Li2RhSi3 (P63/mmc) by ML-r2SCAN meta-GGA => bare plasma frequency ω$_{pl}$ 4.18 eV
Sn$_2$TaAg$_3$C$_2$ (P3m1) by ML-r2SCAN meta-GGA => bare plasma frequency ω$_{pl}$ 5.54 eV
Y2I4Ge3Al (P-4m2) by ML-r2SCAN meta-GGA => bare plasma frequency ω$_{pl}$ 3.27 eV
Ni$_5$HfSb (P4/mmm) by ML-r2SCAN meta-GGA => bare plasma frequency ω$_{pl}$ 2.57 eV
Sr2Pd3AgSn4 (P-4m2) by ML-r2SCAN meta-GGA => bare plasma frequency ω$_{pl}$ 4.95 eV
AgAuIn2 (Amm2) by ML-r2SCAN meta-GGA => bare plasma frequency ω$_{pl}$ 7.67 eV
Ti16C5N3 (P4mm) by ML-r²SCAN+rVV10 => bare plasma frequency ω$_{pl}$ 2.62 eV
Rh$_4$Al$_{10}$Sc$_5$La$_{15}$Ca$_3$ (P4/mmm) by ML-r2SCAN meta-GGA => bare plasma frequency ω$_{pl}$ 1.83 eV
Rh$_2$RuGe$_3$ (P$\bar{3}$) by ML-r2SCAN meta-GGA => bare plasma frequency ω$_{pl}$ 3.40 eV
Ga$_3$Cu$_4$PtY$_2$ (Imm2) by ML-r2SCAN meta-GGA => bare plasma frequency ω$_{pl}$ 4.71 eV
Ag$_4$CdY$_8$Se$_4$S$_4$ (P4/nbm) by ML-r²SCAN+rVV10 => bare plasma frequency ω$_{pl}$ 3.24 eV
RuReW (Cmcm) by ML-r2SCAN meta-GGA => bare plasma frequency ω$_{pl}$ 5.68 eV